Estimates for ideal, clean interfaces

| compound | method | ideal work of separation [J/m2] |
|---|---|---|
| NbN(10-10) [P-6m2] deposited on YNi2(110) [Fd-3m] | ML-predicted r2SCAN+rVV10 | 3.3 |
| SrCaSi(001) [Pnma] deposited on Y6WO12(11-20) [R-3] | ML-predicted r2SCAN+rVV10 | 1.52 |
| IrO2(110) [P4_2/mnm] deposited on NdHg(111) [Pm-3m] | ML-predicted r2SCAN+rVV10 | 4.3 |
| Hf(10-11) [P6_3/mmc] deposited on LaGa2(10-11) [P6/mmm] | ML-predicted r2SCAN+rVV10 | 2.75 |